Machine-learning estimates for possibly hypothetical materials (not simulated directly).

## MnTiZr3N5 (Cm), neutral Mn vacancy
ML-r2SCAN results
net moment change per monovacancy (ΔM<sub>vac</sub>): 3.67 Bohr magnetons

## K<sub>5</sub>Ba<sub>3</sub>Na<sub>4</sub>Hf<sub>4</sub>O<sub>24</sub> (P-43n), neutral vacancy on the O sublattice
ML-r2SCAN results
net moment change per monovacancy (ΔM<sub>vac</sub>): -0.10 Bohr magnetons

## Ti13Ga19B16Cl16 (R32), neutral B vacancy
ML-r2SCAN results
net moment change per monovacancy (ΔM<sub>vac</sub>): 0.00 Bohr magnetons

## Co3CuGe2O11 (Pnnn), neutral O vacancy
ML-r2SCAN results
net moment change per monovacancy (ΔM<sub>vac</sub>): -0.02 Bohr magnetons